Machine-learning estimates, not calculations

* IGZO in P2/m, (Ti_In + N_O) complex, alloy with ordered site occupancy: surrogate HSE06 E_bind (isolated defects minus complex) for Fermi level at the conduction band minimum 0.59 eV
* zinc(II) oxide, (Co_i + S_O) complex: estimated HSE06 E_bind (isolated defects minus complex) for S_O⁰ + Co_i⁺ -> (S_O–Co_i)⁺ 0.01 eV